Output of a DFT surrogate for possibly hypothetical materials (not simulated directly)

Q: What does ML-HSE06 give for Sn3Sr9O2 [No. 164]?
A: The estimated band-gap energy is 0.29 eV.